ML estimates for real and hypothetical materials (not calculations)

Ca16Y3Sc9In12Ag4 in P4/mmm by ML-r²SCAN => bulk modulus B0 43.4 GPa
perovskite InO₃Sm (010), from the bulk band edges by ML-HSE06 (remark: 4f levels left out) => ionisation energy 6.63 eV
ordered Ba₀.₅Ca₀.₅CuO₂ (112) in P4/mmm by ML-r²SCAN => E_surf 0.94 J m-2
MoO₆SnSr in P312 by ML-r²SCAN => average electron effective mass 0.94 m_e
Ca₃Cu₃Ga (001) in P4̄m2 by ML-r²SCAN => E_surf 0.55 J m-2
amorphous Sb65Sr21Li14 oxide by ML-r2SCAN+rVV10 (remark: a learned potential made the glass) => density (d) 5.20 g/cc
Bi₂Ca₂Se₅ in P3̄m1, N-for-Se substitution by ML-r2SCAN+rVV10 with HSE06 band edges (remark: further charges may be stable) => acceptor ionization energy (-/0) 0.02 eV
Mn₄PSb₂ScTi₄ in Cmmm by ML-r²SCAN => ħω_p 2.25 eV